Estimates for ideal, clean interfaces

[ML-predicted r2SCAN+rVV10] Pbcn Rh2S3(100) on F-43m ZnTe(100): work of separation = 1.06 J/m²
[ML-predicted r2SCAN+rVV10] NbIr (100)/TiTe2 (0001) stack: work of separation = 2.01 J/m²